Neural-network predictions for possibly hypothetical materials

[an ML model of a dielectric-dependent hybrid + spin-orbit coupling] Ca₀.₅Pb₀.₅Zr₀.₂₅Hf₀.₇₅O₃/PbTiO₃ heterojunction (substrate: KNbO₃(001)) (remark: this method failed a lab check): conduction band step from Ca₀.₅Pb₀.₅Zr₀.₂₅Hf₀.₇₅O₃ to PbTiO₃ = -2.00 eV
[an ML model of a dielectric-dependent hybrid + spin-orbit coupling] β-In₀.₅Ga₁.₅O₃/β-Al₀.₇₅In₀.₂₅GaO₃ heterojunction (substrate: β-AlGaO₃(2̄01)) (remark: this method failed a lab check): conduction band step from β-In₀.₅Ga₁.₅O₃ to β-Al₀.₇₅In₀.₂₅GaO₃ = 0.75 eV
[an ML model of a dielectric-dependent hybrid + spin-orbit coupling] SrSnO₃/BaTi₀.₂₅Ge₀.₇₅O₃ heterojunction (substrate: LaScO₃(001)) (remark: this method failed a lab check): conduction band step from SrSnO₃ to BaTi₀.₂₅Ge₀.₇₅O₃ = -0.55 eV
[an ML model of a dielectric-dependent hybrid + spin-orbit coupling] BiInO₃/La₀.₅Bi₀.₅LuO₃ heterojunction (substrate: BaSn₀.₅Ti₀.₅O₃(001)) (remark: this method failed a lab check): conduction band step from BiInO₃ to La₀.₅Bi₀.₅LuO₃ = 0.61 eV